{"formula": "Bi₃Mg₃Ca", "sg": "#161", "xc": "ML-r2SCAN", "density of states at the Fermi level with spin-orbit coupling [per eV per atom]": 0.416}
{"formula": "Ga₈Pd₂Ir", "sg": "#12", "xc": "ML-r2SCAN", "density of states at the Fermi level with spin-orbit coupling [per eV per atom]": 0.285}
{"formula": "SrIrPt2", "sg": "R-3m", "xc": "ML-r2SCAN", "density of states at the Fermi level with spin-orbit coupling [per eV per atom]": 0.77}
{"formula": "Cu₃NbP₄O₁₆", "sg": "#6", "xc": "ML-r2SCAN", "density of states at the Fermi level with spin-orbit coupling [per eV per atom]": 0.103}